Estimates from a network trained on simulations for possibly hypothetical materials

According to ML-HSE06, TiBi3O6 in C2/m, monoclinic has a predicted Eg of 0.28 eV.